## Ba₂ZnSi₂O₇ (P4̄2₁m), (201) surface plane
ML-r2SCAN meta-GGA results
γ_surf: 0.93 J/m2

## Fe₅ZnSi₂ (Pbam)
ML-r2SCAN meta-GGA results
K0: 166 GPa

## Mg₅Ru₂ (C2/c), (241) surface plane
ML-r2SCAN meta-GGA results
workfunction: 3.70 eV

## K4BeSb2 (R-3m), at 300 K
ML-r2SCAN+rVV10 results
isotope-pure lattice thermal conductivity (LTC): 1.20 W/mK

## HfH₂Te (R3m)
ML-HSE06 hybrid DFT results
predicted bandgap: 0.69 eV

## non-crystalline germanium-antimony-sulfur (21 at.% Ge, 6 at.% Sb and 73 at.% S)
ML-r2SCAN with HSE06's shift results
remark: a learned potential made the glass; this method failed a lab check
predicted band gap energy by the Tauc method: 2.34 eV

## La5Sc2Sb (Pbam)
ML-r2SCAN meta-GGA results
K0: 36.2 GPa

## FeAgIn2 (Fm-3m)
ML-r2SCAN+rVV10 results
modulus of rigidity: 25.3 GPa

## monolayer SnS2 on WSi2(110)
ML-r2SCAN+rVV10 with HSE06 band edges results
remark: this method failed a lab check
ΦBn: 0.37 eV

## GaV₂O₅ (P1̄)
ML-r2SCAN+U results
effective mass of a hole (m*h): 4.0 m_e

## Ba₂HoBiO₆ (R3̄)
ML-r2SCAN meta-GGA results
high-frequency dielectric constant: 4.41

## RbTlCu₂Te₂ (Amm2)
ML-r2SCAN+rVV10 results
effective mass of a hole (m*h): 0.51 m_e

## LiIn3Ga6Te14 (P213), (100) surface
ML-r2SCAN+rVV10 results
ionisation energy: 5.41 eV

## copper antimony diselenide (CuSbSe₂) (Pnma), Mg_Cu center
ML-r2SCAN+rVV10 with HSE06 band edges results
remark: further charges may be stable
transition level ε(+/0) measured from the VBM: 1.21 eV

## Al0.4375Ga0.5625As/GaP0.4375Sb0.5625 on GaAs0.75P0.25(001)
ML-HSE06 with spin–orbit coupling results
remark: this method failed a lab check
ΔEc (second layer relative to the first layer): -0.13 eV

## Sr0.5Ca0.5SnO3/NaSbO3 on SrHf0.5Ti0.5O3(001)
an ML model of a dielectric-dependent hybrid with spin–orbit coupling results
remark: this method failed a lab check
ΔEv (first layer relative to the second layer): -0.14 eV

## non-crystalline germanium-tellurium (18 at.% Ge and 82 at.% Te)
ML-HSE06 hybrid DFT results
remark: a learned potential made the glass
predicted Eg (without band tails): 1.23 eV

## palladium(II) selenide (PdSe) (P4₂/m), V_Pd center
ML-HSE06 hybrid DFT results
remark: further charges may be stable
transition level ε(0/−) measured from the VBM: 0.42 eV

## BaSr₂O₃ (P3̄m1), Cl_O center
ML-r2SCAN with HSE06 band edges results
remark: further charges may be stable
transition level ε(+/0) measured from the VBM: 4.13 eV

## La₄ZnPd₇ (Immm)
ML-r2SCAN meta-GGA results
ρ(300 K): 41.4 μΩ·cm

## crystalline V₃ZrC₄ in contact with a-SiO₂
ML-r2SCAN meta-GGA results
remark: a learned potential made the glass
work per unit area to separate the interface without relaxation: 0.76 J/m2

## CrVC₂ (P6₃/mmc), (213̄0) surface plane
ML-DFT (PBEsol) results
workfunction: 4.44 eV

## SrMo₉O₁₃ (P4/mnc)
ML-r2SCAN meta-GGA results
E_f: -1.95 eV atom⁻¹

## non-crystalline germanium-silicon-arsenic-tellurium (56 at.% Ge, 9 at.% Si, 6 at.% As and 29 at.% Te)
ML-r2SCAN+D3 results
remark: a learned potential made the glass
formation energy E_f: 0.05 eV atom⁻¹